Ti₀.₄₉Sr₀.₄₁Pb₀.₁O₁.₄₉ glass was studied in ML-r²SCAN+rVV10 (remark: a learned potential made the glass), where its density ρ equals 4.7 g/cm³.
amorphous C93Y7 oxide was studied in ML-r²SCAN+rVV10 (remark: a learned potential made the glass), where its density ρ equals 3.0 g/cm³.
Within ML-r²SCAN+rVV10, As₀.₁₈Sb₀.₃₃Te₀.₁₆S₀.₃₃ glass (remark: a learned potential made the glass) is found to have a density ρ of 4.8 g/cm³.
Within ML-r²SCAN+rVV10, amorphous Al74Pb14Ti12 oxide (remark: a learned potential made the glass) is found to have a density ρ of 4.2 g/cm³.